| crystal | functional | remark | formation energy [eV per atom] |
|---|---|---|---|
| glassy Fe0.59Ta0.18Hf0.14P0.09 | ML-r²SCAN | a learned potential made the glass | -0.07 |
| amorphous Zn68Si17S15 oxide | ML-r2SCAN+rVV10 | a learned potential made the glass | -2.03 |
| Si-N-B glass (36 at.% N and 5 at.% B, balance Si, 2.243 g/cm3) | ML-r2SCAN+rVV10 | a learned potential made the glass | -0.46 |
| Ti0.81Te0.19Ox glass | ML-r2SCAN+rVV10 | a learned potential made the glass | -2.86 |
| amorphous Al75Hf25 oxide | ML-r2SCAN+rVV10 | a learned potential made the glass | -3.36 |
| Si0.52P0.48O2.24 glass | ML-r2SCAN+rVV10 | a learned potential made the glass | -2.60 |
| glassy Ca0.7Ti0.24Pt0.06 | ML-r²SCAN | a learned potential made the glass | 0.08 |
| Zr0.59Sr0.41O1.59 glass | ML-r2SCAN+rVV10 | a learned potential made the glass | -3.52 |
| amorphous S53Pb32Ca15 oxide | ML-r2SCAN+rVV10 | a learned potential made the glass | -1.98 |
| In0.68Ga0.14Zn0.12Ge0.06O1.47 glass | ML-r2SCAN+rVV10 | a learned potential made the glass | -1.79 |
| Y0.4Hf0.36Al0.24O1.68 glass | ML-r2SCAN+rVV10 | a learned potential made the glass | -3.68 |
| Sn0.49B0.35Zn0.16O1.67 glass | ML-r2SCAN+rVV10 | a learned potential made the glass | -1.96 |
| Sc0.48Zr0.24Sr0.15B0.13O1.55 glass | ML-r2SCAN+rVV10 | a learned potential made the glass | -3.54 |
| glassy Zr0.86B0.14 | ML-r²SCAN | a learned potential made the glass | -0.01 |
| B0.46Si0.34Bi0.2O1.67 glass | ML-r2SCAN+rVV10 | a learned potential made the glass | -2.45 |
| amorphous Fe66Zr15Ni15B4 | ML-r²SCAN | a learned potential made the glass | 0.03 |